Task: estimate the ML-HSE06 + SOC result for Sr3Cd2P2Se2 (space group R3m).
Answer: CBM effective mass 0.212 m0

Q: What does ML-HSE06 give for the (100) surface of LaCoB3O7 (space group Cmme) (from the bulk band edges)?
A: The ionization energy is 6.68 eV.